Machine-learning estimates, not calculations

tetragonal Sn(110) on top of tetragonal MgSiAs2(100) by ML-predicted r2SCAN+rVV10 (remark: this method failed a lab check: work of separation) => W_sep 0.99 J/m2